Na$_{3}$Sc(BO$_{3}$)$_{2}$ (P2$_{1}$/c, monoclinic) / ML-DFT-r2SCAN / shear modulus 37.9 GPa
MoBr$_{3}$ (2L) / ML-r2SCAN+rVV10 (remark: this method failed a lab check) / work of separation 0.212 J/m²
Ca$_{2}$WO$_{5}$ (P2$_{1}$/c, monoclinic) / ML-r2SCAN and r2SCAN+rVV10 / electronic permittivity 4.20
W (Pm-3n), dilute Y solute / ML-DFT-r2SCAN / heat of solution from its element 2.91 eV
AgNbO$_{3}$/Ag$_{0.5}$K$_{0.5}$SbO$_{3}$ heterostructure, strained to K$_{0.5}$Ag$_{0.5}$SbO$_{3}$ (001) / an ML model of a dielectric-dependent hybrid with spin–orbit coupling (remark: this method failed a lab check) / hole barrier from the first layer into the second 0.33 eV
Mg$_{2}$Cr$_{2}$In$_{3}$Mo$_{3}$O$_{17}$ (10$\bar{1}$0) surface (R3c, rhombohedral) / ML-r2SCAN+rVV10 / ionization potential 5.19 eV
ZnBe$_{2}$Te$_{3}$ (Cmc2$_{1}$, orthorhombic), temperature: 300 / ML-DFT-r2SCAN / mean lattice thermal conductivity with one isotope of each element at 300 K by the Boltzmann equation in r2SCAN 20.4 W/(m K)
ZnGa$_{4}$P$_{4}$S (R3m, rhombohedral), neutral vacancy on the Zn sublattice, Zn-rich / ML-DFT-r2SCAN / defect formation energy 2.91 eV
Rb$_{2}$CaSnTe$_{4}$ (I$\bar{4}$2m, tetragonal) / ML-DFT-HSE06 / estimated band gap 1.87 eV
ZnSiN2 (Pna21), N vacancy / ML-DD-RSH-CAM (remark: further charges may be stable) / transition level above valence band (0/-1) 4.62 eV
TlAlF$_{4}$(001) [P4/mmm] grown on GaF$_{3}$(01$\bar{1}$2) [R$\bar{3}$c] / ML-r2SCAN+rVV10 with HSE06 band edges / valence offset (film less substrate) 5.89 eV
AcMnO$_{3}$ (Pm$\bar{3}$m, cubic), Ac_Mn–Mn_Ac double antisite, charge: 0 / ML-DFT-r2SCAN / energy to exchange two nearby atoms 5.92 eV